Estimates, from a fitted model

# ML-estimated thermal conductivity [W/(m K)]
LaPSe2O, 1.67
Bi2Se1.58S1.42, 0.84
Zn0.7Sr0.3SnO3, 2.97
CaMg2Br6, 1.39
LiSrBi, 2.24
Co2O, 18.6
Na4Nb6W5O32, 1.89
Hf3Cd3Ga5As10P, 2.10
Na0.5GePb1.75S2.8O1.2, 0.67
K2SrGeSe4, 1.00
CrGeSe3, 2.78
PIn0.9Sc0.1, 9.2
RbCe2Ag3Te5, 0.60
Sr(HO)2, 8.1
Na2ZrNb6TeO21, 1.60
GeInS3, 1.89
Na2ZnSi, 2.35
NbTa1.7Fe0.3S4, 2.06
AgErTe2, 0.92
As3C, 14.5
HfSiTe3, 1.29
TiGaS2, 3.16
SrBaMgAs2, 1.26
indium arsenate (InAsO4), 10.6